SnSbTe$_{2}$Ru$_{2}$ in P$\bar{1}$ by ML-DFT-r2SCAN (remark: without LO-TO splitting) → maximum zone-center phonon frequency (no LO-TO splitting) 247 cm^-1
In$_{0.8125}$Ga$_{0.1875}$As–In$_{0.75}$Ga$_{0.25}$As$_{0.5}$P$_{0.5}$ heterointerface grown on InP$_{0.8125}$Sb$_{0.1875}$(001) by ML-HSE06+SOC (remark: this method failed a lab check) → ΔE$_{c}$ (In$_{0.75}$Ga$_{0.25}$As$_{0.5}$P$_{0.5}$ relative to In$_{0.8125}$Ga$_{0.1875}$As) 0.2 eV